CrTe4Pd2Au6 [I4], Pd and Au on each other's sites, charge: 0 by ML-r2SCAN => E_f (close antisite pair) 0.17 eV
Co5 Ge3 S12 [Pc], Co/S site exchange, charge: 0 by ML-r²SCAN+rVV10 => E_f (close antisite pair) 4.07 eV
PtGe [Pnma], Ge and Pt on each other's sites, charge: 0 by ML-r2SCAN => E_f (close antisite pair) 2.38 eV
Al7 C4 In1 Po2 Se2 [I-4], C/Po site exchange, charge: 0 by ML-r2SCAN => E_f (close antisite pair) 2.76 eV
Al1 Ga4 Ir5 [P4/mmm], Ga/Ir site exchange, charge: 0 by ML-r2SCAN => E_f (close antisite pair) 1.83 eV
Th2CAs [I-42d], C and As on each other's sites, charge: 0 by ML-r2SCAN => E_f (close antisite pair) 2.05 eV
Al8 As7 N1 [F-43m], As/N site exchange, charge: 0 by ML-r2SCAN => E_f (close antisite pair) 1.38 eV
Ba1 F1 Mn1 Sb1 [P4/nmm], Mn/Sb site exchange, charge: 0 by ML-r2SCAN => E_f (close antisite pair) 5.20 eV
Al2 Ir1 Sc1 [P-1], Al/Ir site exchange, charge: 0 by ML-r2SCAN => E_f (close antisite pair) 1.44 eV
Ir9 Ni1 Ru2 [P4/mmm], Ru/Ni site exchange, charge: 0 by ML-r2SCAN => E_f (close antisite pair) -0.20 eV
O7 Sr1 W2 [P1], W/Sr site exchange, charge: 0 by ML-r2SCAN => E_f (close antisite pair) 5.08 eV
ZnPtO2 [P42/mmc], Pt and Zn on each other's sites, charge: 0 by ML-r2SCAN => E_f (close antisite pair) 1.82 eV
In3Al2N5 [Cmc21], Al and In on each other's sites, charge: 0 by ML-r2SCAN => E_f (close antisite pair) 0.22 eV
Ag2NaCl6 [P42/mnm], Ag and Na on each other's sites, charge: 0 by ML-r2SCAN => E_f (close antisite pair) 0.31 eV
F6 H20 O4 P1 Pt20 S12 [P-1], F/O site exchange, charge: 0 by ML-r²SCAN+rVV10 => E_f (close antisite pair) 1.63 eV
Si5 Sr2 Zn3 [Ibam], Zn/Si site exchange, charge: 0 by ML-r2SCAN => E_f (close antisite pair) 0.12 eV